Estimated by a model fitted to DFT

Compound, Symmetry, System, Functional, Result
wurtzite gallium mononitride, -, C_Ga-Ga_i associate, estimated HSE06, pairing energy (positive if bound) for neutral pair from neutral constituents 4.29 eV
CaF2, Fm-3m, "As migration by the interstitial mechanism, fluorite-type, charge +3", ML-HSE06, migration barrier 2.03 eV
quartz (silicon(IV) oxide), No. 154, As_Si-Si_i associate, estimated HSE06, "pairing energy (positive if bound) for p-type limit, E_F = E_v -1.81 eV"
zircon-type hafnium(IV) silicate, No. 141, "N_i diffusion, q = +1", ML-predicted r2SCAN, migration barrier 1.8 eV
SiC, F-43m, "N migration by the vacancy mechanism, 3C, on Si's site, paired with a vacancy of Si, charge -1", estimated HSE06, migration barrier 5.35 eV
cubic diamond (carbon), -, As_C-Lu_C associate, ML-estimated HSE06, pairing energy (positive if bound) for As_C⁺ + Lu_C⁻ -> (As_C-Lu_C)⁰ 0.67 eV
InGaZnO4, P2/m, "Lu on In's site next to Zr on In's site, an ordered alloy", surrogate HSE06, pairing energy (positive if bound) for neutral pair from neutral constituents 0.14 eV
C54 titanium disilicide, No. 70, diffusion of Si-site Pt via Si vacancies, estimated r2SCAN, migration barrier 1.47 eV